Estimates for ideal, clean interfaces

When cubic V$_{3}$Ge(111) covered by body-centered cubic W(110) is calculated with ML-r²SCAN+rVV10, the work of separation per unit area is 4.93 J/m^2.
When tetragonal PbClF(001) covered by monoclinic CuAl(10$\bar{1}$) is calculated with ML-r²SCAN+rVV10 (remark: this method failed a lab check: work of separation), the work of separation per unit area is 0.46 J/m^2.
We ran ML-r²SCAN+rVV10 on tetragonal WSi$_{2}$(110) covered by face-centered cubic Rh(111) and found that its work of separation per unit area is 5.21 J/m^2.
When hexagonal GaN(10$\bar{1}$0) covered by tetragonal SrO$_{2}$(001) is calculated with ML-r²SCAN+rVV10, the work of separation per unit area is 0.74 J/m^2.
When tetragonal MoO$_{2}$(101) covered by hexagonal V$_{2}$AlC(0001) is calculated with ML-r²SCAN+rVV10, the work of separation per unit area is 4.25 J/m^2.
When B1 LuN(100) covered by monoclinic TaS$_{3}$(10$\bar{2}$) is calculated with ML-r²SCAN+rVV10 (remark: this method failed a lab check: work of separation), the work of separation per unit area is 0.62 J/m^2.
We ran ML-r²SCAN+rVV10 on SiO$_{2}$(101) [P4$_{1}$2$_{1}$2] covered by CsCl-type HoRh(111) (remark: this method failed a lab check: work of separation) and found that its work of separation per unit area is 3.23 J/m^2.
We ran ML-r²SCAN+rVV10 on cubic Si(100) covered by hexagonal Zr$_{5}$Si$_{3}$(10$\bar{1}$0) (remark: this method failed a lab check: work of separation) and found that its work of separation per unit area is 3.38 J/m^2.
We ran ML-r²SCAN+rVV10 on Cmce BaB2Se6(001) on I4/mcm TlInSe2(110) and found that its work of separation per unit area is 0.3 J/m^2.
We ran ML-r²SCAN+rVV10 on I-42d MgSiAs2(110) on I-42d AgGaS2(110) and found that its work of separation per unit area is 1.35 J/m^2.
When P3221 SiO2(10-11) on R-3m NaHF2(01-12) is calculated with ML-r²SCAN+rVV10, the work of separation per unit area is 1.72 J/m^2.
When Pmc21 AlGaN2(010) [wurtzite (10-10)] on Pnma SrCaGe(100) is calculated with ML-r²SCAN+rVV10, the work of separation per unit area is 1.77 J/m^2.
We ran ML-r²SCAN+rVV10 on I4/m Ti5Se4(110) on Pnma BeAl2O4(100) (remark: this method failed a lab check: work of separation) and found that its work of separation per unit area is 0.96 J/m^2.
When hexagonal AlN(11$\bar{2}$0) covered by C15 PrPt$_{2}$(111) is calculated with ML-r²SCAN+rVV10 (remark: this method failed a lab check: work of separation), the work of separation per unit area is 2.33 J/m^2.
We ran ML-r²SCAN+rVV10 on monoclinic NbSe$_{3}$(001) covered by hexagonal Ru(10$\bar{1}$1) and found that its work of separation per unit area is 2.59 J/m^2.
We ran ML-r²SCAN+rVV10 on rhombohedral Ba$_{3}$Nb$_{2}$O$_{8}$(01$\bar{1}$2) covered by cubic BaSnO$_{3}$(110) and found that its work of separation per unit area is 1.39 J/m^2.